ML-r2SCAN meta-GGA predicts that Ca8Pd2Sb in C2/m, monoclinic has a predicted E_gap of 0.00 eV. ML-r2SCAN meta-GGA gives BaMgSi in Pnma (remark: without LO-TO splitting) a top zone-centre optical mode of 275 cm^-1.